Estimates for ideal, clean interfaces

{"compound": "ScPt3(100)/NaBr(110)", "method": "ML-r2SCAN+rVV10", "remark": "this method failed a lab check: work of separation", "separation work [J m⁻²]": 0.68}
{"compound": "TaP(101)/Cu2ZnSiTe4(001)", "method": "ML-r2SCAN+rVV10", "remark": "this method failed a lab check: work of separation", "separation work [J m⁻²]": 1.27}
{"compound": "BaCO3(001)/Ba2TiSi2O8(110)", "method": "ML-r2SCAN+rVV10", "separation work [J m⁻²]": 1.33}
{"compound": "ZrPtGe(001)/FePt(101)", "method": "ML-r2SCAN+rVV10", "separation work [J m⁻²]": 3.41}
{"compound": "ScS(100)/La3TaO7(001)", "method": "ML-r2SCAN+rVV10", "remark": "this method failed a lab check: work of separation", "separation work [J m⁻²]": 1.55}
{"compound": "ZrN(100)/FeSn(10-10)", "method": "ML-r2SCAN+rVV10", "separation work [J m⁻²]": 1.7}
{"compound": "Pm-3m SrTiO3(110) on P31c Si3N4(10-10)", "method": "ML-r2SCAN+rVV10", "separation work [J m⁻²]": 2.89}
{"compound": "PtAl(111)/Cs2O(0001)", "method": "ML-r2SCAN+rVV10", "remark": "this method failed a lab check: work of separation", "separation work [J m⁻²]": 0.67}
{"compound": "PbO(001) (litharge type)/Cr(110) interface", "method": "ML-r2SCAN+rVV10", "remark": "this method failed a lab check: a work of adhesion's change between two substrates", "ideal work of separation (W_sep) [J m⁻²]": 0.82}
{"compound": "C2/m TaAs2(20-1) on Pm-3m ZrRu(100)", "method": "ML-r2SCAN+rVV10", "separation work [J m⁻²]": 3.84}
{"compound": "PdCoO2(01-15)/V2AlC(0001)", "method": "ML-r2SCAN+rVV10", "separation work [J m⁻²]": 4.72}
{"compound": "AuSn(10-10)/CaMg2As2(0001)", "method": "ML-r2SCAN+rVV10", "remark": "this method failed a lab check: work of separation", "separation work [J m⁻²]": 0.86}
{"compound": "P63/mmc Os(0001) on I4/mmm ZrH2(101)", "method": "ML-r2SCAN+rVV10", "separation work [J m⁻²]": 3.61}
{"compound": "Cd(0001) on Ta2C(01−11) (anti-CdI2 structure)", "method": "ML-r2SCAN+rVV10", "remark": "this method has passed no lab check, and failed one on pairs that react", "ideal work of separation (W_sep) [J m⁻²]": 2.03}
{"compound": "cubic TaN(100)/YCuS2(100)", "method": "ML-r2SCAN+rVV10", "remark": "this method failed a lab check: work of separation", "separation work [J m⁻²]": 0.95}
{"compound": "I4/mcm Co2B(110) on P-3m1 AgScSe2(10-12)", "method": "ML-r2SCAN+rVV10", "remark": "this method failed a lab check: work of separation", "separation work [J m⁻²]": 2.22}
{"compound": "Nb3Au(100)/Nb(110)", "method": "ML-r2SCAN+rVV10", "separation work [J m⁻²]": 4.45}
{"compound": "Pnma PtSi(100) on Pnma SrNbO3(010)", "method": "ML-r2SCAN+rVV10", "separation work [J m⁻²]": 2.24}
{"compound": "TaNi2(001)/Rh(111)", "method": "ML-r2SCAN+rVV10", "separation work [J m⁻²]": 4.98}
{"compound": "NiSb(10-10)/CaGeN2(110)", "method": "ML-r2SCAN+rVV10", "remark": "this method failed a lab check: work of separation", "separation work [J m⁻²]": 0.97}
{"compound": "LiBr(110)/MnTiO3(01-12)", "method": "ML-r2SCAN+rVV10", "separation work [J m⁻²]": 0.65}
{"compound": "CoSn2(100)/MnIr(112)", "method": "ML-r2SCAN+rVV10", "separation work [J m⁻²]": 2.81}
{"compound": "Ta3B2(100)/Zr2Ni(101)", "method": "ML-r2SCAN+rVV10", "separation work [J m⁻²]": 4.55}
{"compound": "VFeSb(110)/MgO(100)", "method": "ML-r2SCAN+rVV10", "separation work [J m⁻²]": 0.83}
{"compound": "cubic TaN(100)/NbAu2(10-10)", "method": "ML-r2SCAN+rVV10", "separation work [J m⁻²]": 3.22}
{"compound": "fcc Co(100)/LaH2(110)", "method": "ML-r2SCAN+rVV10", "separation work [J m⁻²]": 1.78}
{"compound": "NaN3(11-20)/CaSe(100)", "method": "ML-r2SCAN+rVV10", "separation work [J m⁻²]": 0.39}
{"compound": "Ni(001) on HfGeO4(112) (scheelite structure)", "method": "ML-r2SCAN+rVV10", "remark": "this method failed a lab check: a work of adhesion's change between two substrates", "ideal work of separation (W_sep) [J m⁻²]": 2.19}
{"compound": "VB(101) (CrB type)/Nb(110) interface", "method": "ML-r2SCAN+rVV10", "remark": "this method has passed no lab check, and failed one on pairs that react", "ideal work of separation (W_sep) [J m⁻²]": 4.67}
{"compound": "HfW2(110)/NdTe(100)", "method": "ML-r2SCAN+rVV10", "separation work [J m⁻²]": 2.38}
{"compound": "Ge2Sb2Te5(0001)/V2O5(001)", "method": "ML-r2SCAN+rVV10", "separation work [J m⁻²]": 0.37}
{"compound": "Cmce CoGe2(110) on P63/mmc Dy(0001)", "method": "ML-r2SCAN+rVV10", "separation work [J m⁻²]": 3.42}